{"formula": "Ir3Bi2O12", "sg": "Aea2, #41", "xc": "ML-r²SCAN", "theoretical density [g/cm3]": 9.00}
{"formula": "RbBi2SbS5", "sg": "Cmc2_1, #36", "xc": "ML-r²SCAN", "DOS effective mass md* of the conduction band [mₑ]": 0.58}
{"formula": "Rh4CuPt2", "sg": "R-3m, #166", "xc": "ML-r²SCAN", "reflectance at 450 nm [%]": 73.6}
{"formula": "NiZrGe2", "sg": "P4/nmm, #129", "xc": "ML-r²SCAN", "imaginary part of the dielectric function at 633 nm": 20.2}